Output of a DFT surrogate (not simulated directly)

V(110) in contact with Mo-ended MoB$_2$(0001) / ML-r²SCAN+rVV10 (remark: this method failed a lab check) / W$_{sep}$ 5.58 J/m2
Ba$_3$P$_2$WSeO$_{13}$ (Pa$\bar{3}$, cubic) / ML-r2SCAN / estimated bandgap 3.04 eV
TiGeF6 (R3) / ML-HSE06 / ε$_∞$ 2.55
Zn$_4$MnO$_5$ (I4/m, tetragonal) / ML-r²SCAN+U (remark: without LO-TO splitting) / ω$_{max}$(Γ) 480 1/cm
Li2Mn3H2Br14 (C222) / ML-HSE06 / estimated bandgap 0.00 eV
orthorhombic perovskite PrRhO$_3$, temperature: 300 K / ML-r2SCAN / monoisotopic lattice thermal conductivity 7.3 W/m-K
Mg$_3$MoP$_4$ (P$\bar{1}$, triclinic) / ML-r²SCAN+rVV10 / estimated bandgap 0.00 eV
KTaO$_3$/PbZrO$_3$ heterojunction on a (001) SrTiO$_3$ substrate / an ML model of a dielectric-dependent hybrid+SOC (remark: this method failed a lab check) / CBO (PbZrO$_3$ − KTaO$_3$) 0.48 eV